Within ML-r2SCAN+rVV10, GeLaF$_5$ (space group P1) (remark: without LO-TO splitting) is found to have a maximum zone-center phonon frequency (no LO-TO splitting) of 526 1/cm.

Within ML-r²SCAN, V$_2$ZnMgBaO$_8$ (space group Iba2) (remark: without LO-TO splitting) is found to have a maximum zone-center phonon frequency (no LO-TO splitting) of 930 1/cm.

strontium aluminum phosphide (Sr$_3$AlP$_3$) (space group Pnma) was studied in ML-r²SCAN (remark: without LO-TO splitting), where its maximum zone-center phonon frequency (no LO-TO splitting) equals 390 1/cm.

Within ML-r²SCAN, CuSr$_2$O$_2$F (space group R$\bar{3}$m) (remark: without LO-TO splitting) is found to have a maximum zone-center phonon frequency (no LO-TO splitting) of 655 1/cm.